Crystal, Space group, System, Theory, Remark, Result
orthorhombic Si2N2O(010)/tetragonal Cu2HgSiTe4(001) interface, -, -, ML-r2SCAN+rVV10 with HSE06 band edges, -, valence band offset of Si2N2O with respect to Cu2HgSiTe4 -2.00 eV
trigonal Ba2Co6Si (barium cobalt silicide), P-3m1, -, ML-r2SCAN, -, predicted VBM–CBM gap 0.00 eV
cubic Sn3Mg2Se7Te (110) surface, P2_13, -, ML-r2SCAN+rVV10, -, ionization potential 5.80 eV
triclinic Cd4AlGe4Sb3As6, P-1, -, "ML-HSE06 with spin-orbit coupling where it matters, averaged at 300 K, over all directions", -, HSE06 mean hole effective mass m_h* 0.255 m_e
monoclinic Pt2Hf3O10 (platinum hafnium oxide), C2/m, (40-1) surface plane, ML-r2SCAN, -, surface energy γ 1.38 J m⁻²
rhombohedral Nb3Mo3AlSi (niobium molybdenum aluminum silicide), R3, (0001) surface plane, ML-r2SCAN, -, hydrogen adsorption energy calculated with the r²SCAN functional -0.97 eV
Mg2CoAg13Mo2, Pnma, (210) surface, ML-RPBE, -, E_ads(H) from RPBE -0.25 eV
SmTaO4, P2/c, Ta on Sm's site, ML-r2SCAN with HSE06 band edges, further charges may be stable; 4f levels left out, transition level ε(1+/0) measured from the VBM 4.77 eV